Estimated by a model fitted to DFT

Fm3̄m CdO(100) with a Fddd RuAl₂(111) overlayer; ML-r²SCAN+rVV10; work of separation 2.28 J/m²
I41md NbAs(103) on Fm-3m NiO(100); ML-r²SCAN+rVV10 (remark: this method failed a lab check: work of separation); work of separation 1.15 J/m²
I4/mmm WSi2(101) on Pm-3m Mg3NF3(100); ML-r²SCAN+rVV10 (remark: this method failed a lab check: work of separation); work of separation 1.3 J/m²
Fm3̄m LaN(100) with an I4/mmm SnF₄(001) overlayer; ML-r²SCAN+rVV10; work of separation 1.07 J/m²
Im-3m Li(100) on P-6m2 LiPd(0001); ML-r²SCAN+rVV10; work of separation 2.36 J/m²
P6₃/mmc Pt₂B(101̄0) with a P6₃/mmc NiAs(101̄0) overlayer; ML-r²SCAN+rVV10; work of separation 1.82 J/m²
Fd-3m ZrW2(110) on P-43m Cu3NbS4(110); ML-r²SCAN+rVV10 (remark: this method failed a lab check: work of separation); work of separation 3.22 J/m²
P-31m Ta2N(10-10) on I4/mmm Mn2Au(110); ML-r²SCAN+rVV10; work of separation 3.13 J/m²
P4mm BaTiO₃(100) with a P3̄m1 La₂O₂Se(011̄1) overlayer; ML-r²SCAN+rVV10; work of separation 1.46 J/m²
Fm-3m TiN(100) on I-42m Cu2HgSiTe4(001); ML-r²SCAN+rVV10 (remark: this method failed a lab check: work of separation); work of separation 0.98 J/m²
Im3̄m Mo(110) with a Pnma ZrPtGe(100) overlayer; ML-r²SCAN+rVV10; work of separation 3.86 J/m²
I4/mcm Zr₂Si(101) with a P6₃/mmc Cd(0001) overlayer; ML-r²SCAN+rVV10; work of separation 2.12 J/m²
P4mm BaTiO₃(100) with a P4̄m2 Si₃Ge(110) [diamond structure (100)] overlayer; ML-r²SCAN+rVV10; work of separation 1.92 J/m²
Im3̄m Fe(110) with an I4/mcm Ta₂B(001) overlayer; ML-r²SCAN+rVV10; work of separation 5.2 J/m²
I4/mcm Ni₂B(101) with a P4₂/mnm IrO₂(110) overlayer; ML-r²SCAN+rVV10; work of separation 2.98 J/m²
I-42d CdSnAs2(100) on Pm-3m CsAu(100); ML-r²SCAN+rVV10; work of separation 1.01 J/m²